Machine-learning estimates, not calculations

| Formula | Case | Theory | Pairing energy for neutral pair from neutral constituents (positive = bound) [eV] |
|---|---|---|---|
| 4H-SiC | Ge–Sn complex (Ge$_{\mathrm{Si}}$–Sn$_{\mathrm{C}}$) | ML-DFT-HSE06 | -0.18 |